This document contains no calculations or measurements, only machine-learned estimates of what each named method would give. Some random noise has been added.

The ML-predicted r2SCAN+rVV10 functional places the relaxed separation work (lower of the values for leaving the impurity on the film or on the substrate) for a film of Cd (0001) on Al-terminated AlB2 (0001) (aluminium diboride type) with H at an areal density of 3.7 nm^-2 at the interface (remark: this method has passed no lab check, and failed one on pairs that react) at 0.6 J/m².
For the binding energy of the complex for neutral defects (energy cost of separating the pair) of a Bi–Zn defect pair (Bi$_{Ge}$–Zn$_{Ge}$) in rutile GeO$_2$, ML-predicted hybrid DFT (HSE06) yields 3.5 eV.
Entry for the Ti interstitial where ScNiSi (relaxed from COD 1523283) meets Si (111) (remark: an idealized interface): ML-predicted DFT (r2SCAN) bulk-to-interface transfer energy (dopant energy at the best interface site minus that in the semiconductor) = about -0.3 eV.
[ML-predicted hybrid DFT (HSE06)] The E_bind (isolated defects minus complex) for neutral defects for H on Ge's site next to interstitial Mo in diamond-cubic Ge (Fd-3m) is 2.4 eV.
As for a substitutional Sn atom at the interface of Si (111) with an overlayer of CoSi2 (remark: an idealized interface), the solute segregation energy (energy with the dopant at its preferred interface site less that with it in the semiconductor) with ML-predicted DFT (r2SCAN) comes out at -0.2 eV.
In this work, the pair binding energy for neutral defects (> 0 is attractive) for the Ta-Si pair (Taᵢ–Si_In) in zinc-blende indium phosphide at the ML-predicted hybrid DFT (HSE06) level is about -0.1 eV.
For the complex formed when a single N interstitial joins a cluster of one Al substituted next to a vacancy in diamond cubic Si (Fd-3m), the interstitial detachment energy (cost of moving the added interstitial far from the cluster, all species neutral) expected from ML-predicted hybrid DFT (HSE06) is 4.4 eV.
Question: For GeO2 (110) (rutile structure) covered first with 2.8 atoms of Si per square nanometre and then with Cr (110) (remark: this method failed a lab check: a work of adhesion's change between two substrates), what is the work of separation after relaxation in ML-predicted r2SCAN+rVV10? Answer: 1.38 J/m².
The value we adopt for the ML-predicted r2SCAN+rVV10 work of adhesion (energy per area to part the interface into relaxed surfaces, leaving the impurity where the energy is lower) of an interface holding 12.8 B atoms per square nanometre between Sn (100) and PtSi (111) (MnP type) (remark: this method has passed no lab check, and failed one on pairs that react) is about 1.3 J/m².
According to ML-predicted DFT (r2SCAN), the minimum segregation energy (interface minus semiconductor interior, at the most favourable site) for the Au_i defect at the boundary between Si (001) and a film of amorphous La0.8Si0.2O1.6 (remark: an idealized interface; a learned potential made the glass) equals -1.6 eV.
The ML-predicted hybrid DFT (HSE06) binding energy of the complex (> 0 is attractive) for neutral pair from neutral constituents for the (Nb_Ge + Zr_Ge) complex in Ge (germanium) is 2.14 eV.
Going by ML-predicted hybrid DFT (HSE06), the neutral-state binding energy for a defect pair in MoS2 monolayer with the Ga-on-Mo substitution next to F on the S sublattice should be 2.3 eV.
Based on ML-predicted hybrid DFT (HSE06), the interstitial trapping energy for interstitial O added to a vacancy with two Al on neighbouring lattice sites in diamond-cubic Ge (Fd-3m) (remark: all defects neutral) is estimated at 3.4 eV.
In this work, the binding energy (positive if they attract) (between neutral defects) for the ruthenium-germanium pair (RuSi–GeSi) in 3C-carborundum (F-43m, #216) at the ML-predicted hybrid DFT (HSE06) level is 0.75 eV.
Property: complex binding energy for neutral defects (> 0 is attractive); system: the Nb_i–O_S complex in 2H-MoS2 (No. 194); ML-predicted hybrid DFT (HSE06) value: 1.0 eV.
The ML-predicted DFT (r2SCAN) prediction for the work of adhesion (energy per area to part the interface into relaxed surfaces, leaving the impurity where the energy is lower) of the Pd (001)/Y2SiO5 (-111) (X2 oxyorthosilicate type) interface after the addition of C at a coverage of 1/3 ML (remark: not checked against measurements) is 0.98 J/m².
For the La (111)/W-terminated WC (0001) (tungsten carbide type) interface with F at 6.8 atoms per nm² (remark: not checked against measurements), the relaxed work of separation (impurity left on the energetically preferred surface) expected from ML-predicted DFT (r2SCAN) is 2.37 J/m².
With ML-predicted hybrid DFT (HSE06), the binding energy Eb (neutral pair from neutral constituents, isolated defects minus complex) for interstitial vanadium adjacent to Ga at a substitutional site in cubic diamond (C) is 5.2 eV.
